Machine-learning estimates, not calculations

ML-r2SCAN+rVV10 run on Pm-3m Ti3InN(110) on P-3m1 BaMg2Sb2(0001) (remark: this method failed a lab check: work of separation) finished: work of separation W_sep = 2.17 J/m²
ML-r2SCAN+rVV10 run on Zr5Ge3(0001) covered by Co2B(101) finished: work of separation W_sep = 3.71 J/m²
ML-r2SCAN+rVV10 run on Pm-3m LaPb3(110) on F-43m ScNiSb(110) (remark: this method failed a lab check: work of separation) finished: work of separation W_sep = 1.44 J/m²
ML-r2SCAN+rVV10 run on Mo(110) bonded to Hf-terminated HfB2(0001) (remark: this method has passed no lab check, and failed one on pairs that react) finished: work of separation W_sep = 5.03 J/m²
ML-r2SCAN+rVV10 run on YNiBi(110) covered by ZrB2(10-11) (remark: this method failed a lab check: work of separation) finished: work of separation W_sep = 2.32 J/m²
ML-r2SCAN+rVV10 run on I4/mmm MoSi2(001) on P-3m1 MgO2H2(0001) (remark: this method failed a lab check: work of separation) finished: work of separation W_sep = 0.43 J/m²
ML-r2SCAN+rVV10 run on LaRhO3(110) covered by ZrB2(0001) (remark: this method failed a lab check: work of separation) finished: work of separation W_sep = 4.65 J/m²
ML-r2SCAN+rVV10 run on P42/mnm CrO2(101) on Fm-3m Co(100) finished: work of separation W_sep = 2.69 J/m²
ML-r2SCAN+rVV10 run on PbS(100) covered by ZnFe2O4(100) finished: work of separation W_sep = 1.26 J/m²
ML-r2SCAN+rVV10 run on I41/amd Mo2N(100) on Im-3m Mo(111) finished: work of separation W_sep = 4.05 J/m²
ML-r2SCAN+rVV10 run on P-6m2 WC(11-20) on P4/mbm YB4(100) finished: work of separation W_sep = 2.79 J/m²
ML-r2SCAN+rVV10 run on CdAs2(110) covered by Pa(110) (remark: this method failed a lab check: work of separation) finished: work of separation W_sep = 2.6 J/m²